# Machine-learning estimates for real and hypothetical materials (not simulated directly)

When the hexagonal Ti<sub>2</sub>AlC(0001)/cubic GeTe(110) interface is calculated with ML-r2SCAN+rVV10 with HSE06 band edges (remark: this method failed a lab check), the Schottky barrier to the conduction band is 0.17 eV. We ran ML-r2SCAN+rVV10 with HSE06 band edges on the hexagonal Ti<sub>2</sub>GaC(0001)/4H SiC(0001)A interface (remark: this method failed a lab check) and found that its Schottky barrier to the conduction band is 1.88 eV. We ran ML-r2SCAN+rVV10 with HSE06 band edges on the cubic HfIr<sub>3</sub>(110)/cubic La<sub>2</sub>Zr<sub>2</sub>O<sub>7</sub>(110) interface (remark: this method failed a lab check) and found that its Schottky barrier to the conduction band is 1.94 eV. When I41md TaAs(001) on Cc Cu2SnS3(010) is calculated with ML-r2SCAN+rVV10 with HSE06 band edges (remark: this method failed a lab check), the Schottky barrier to the conduction band is -0.05 eV.